Estimated by a model fitted to DFT

Pt₂Ge(112̄1) on top of TiO₂(101) [I4₁/amd] | surrogate r²SCAN+rVV10 (remark: this method failed a lab check: work of separation) | ideal work of separation 0.88 J/m²
TaNi₃(010) on top of YSi(001) | surrogate r²SCAN+rVV10 | ideal work of separation 3.49 J/m²
TiAl₃(101) on top of Nb₂C(100) | surrogate r²SCAN+rVV10 | ideal work of separation 4.15 J/m²
Hf(101̄1) on top of SrBi₂O₄(100) | surrogate r²SCAN+rVV10 (remark: this method failed a lab check: work of separation) | ideal work of separation 2.02 J/m²
PtTe(0001) on top of WC(101̄0) | surrogate r²SCAN+rVV10 | ideal work of separation 1.16 J/m²
Hf₂S(101̄2) on top of KBr(100) | surrogate r²SCAN+rVV10 (remark: this method failed a lab check: work of separation) | ideal work of separation 0.59 J/m²
Im-3m V(100) on Pm-3m KZnF3(110) | surrogate r²SCAN+rVV10 (remark: this method failed a lab check: work of separation) | ideal work of separation 1.43 J/m²
LiCoO₂(0001) on top of Ba₃MgNb₂O₉(0001) | surrogate r²SCAN+rVV10 | ideal work of separation 2.15 J/m²
CuAl(101̄) on top of TiB(101) | surrogate r²SCAN+rVV10 | ideal work of separation 3.88 J/m²
TiSe(101̄0) on top of YB₂(101̄0) | surrogate r²SCAN+rVV10 | ideal work of separation 3.74 J/m²
Sr₃SiO(100) on top of AlF₃(112̄0) | surrogate r²SCAN+rVV10 | ideal work of separation 0.8 J/m²
TiAl(101) on top of ScRh₃(111) | surrogate r²SCAN+rVV10 | ideal work of separation 4.93 J/m²
CuGaS₂(110) on top of KHgF₃(110) | surrogate r²SCAN+rVV10 | ideal work of separation 1.18 J/m²
RbNdSe₂(101̄1) on top of LiF(100) | surrogate r²SCAN+rVV10 | ideal work of separation 0.18 J/m²
LaMg₃(111) on top of Ti₂AlC(0001) | surrogate r²SCAN+rVV10 | ideal work of separation 2.59 J/m²
TiSi₂(111) [Fddd] on top of Fe(110) | surrogate r²SCAN+rVV10 | ideal work of separation 3.86 J/m²